Estimated by a model fitted to DFT

hexagonal Co(101̄1) grown on orthorhombic Sr₂Sn(100) / ML-predicted r²SCAN+rVV10 (remark: this method failed a lab check: work of separation) / work of separation: 1.62 J/m^2